{"compound": "junction between LaAl₀.₂₅Sc₀.₇₅O₃ and Ba₀.₅Pb₀.₅HfO₃, strained to Sr₀.₅Ba₀.₅Hf₀.₇₅Sn₀.₂₅O₃ (001)", "method": "an ML model of a dielectric-dependent hybrid + SOC", "remark": "this method failed a lab check", "conduction-band edge of Ba₀.₅Pb₀.₅HfO₃ above that of LaAl₀.₂₅Sc₀.₇₅O₃ [eV]": -1.40}
{"compound": "junction between PbSnO₃ and KNbO₃, strained to PbTiO₃ (001)", "method": "an ML model of a dielectric-dependent hybrid + SOC", "remark": "this method failed a lab check", "conduction-band edge of KNbO₃ above that of PbSnO₃ [eV]": -0.76}
{"compound": "junction between La₀.₅Bi₀.₅Al₀.₅Sc₀.₅O₃ and PbSnO₃, strained to Ba₀.₅Pb₀.₅SnO₃ (001)", "method": "an ML model of a dielectric-dependent hybrid + SOC", "remark": "this method failed a lab check", "conduction-band edge of PbSnO₃ above that of La₀.₅Bi₀.₅Al₀.₅Sc₀.₅O₃ [eV]": -0.71}
{"compound": "junction between Sr₀.₅Pb₀.₅SnO₃ and KTa₀.₇₅Sb₀.₂₅O₃, strained to KNb₀.₅Sb₀.₅O₃ (001)", "method": "an ML model of a dielectric-dependent hybrid + SOC", "remark": "this method failed a lab check", "conduction-band edge of KTa₀.₇₅Sb₀.₂₅O₃ above that of Sr₀.₅Pb₀.₅SnO₃ [eV]": -0.12}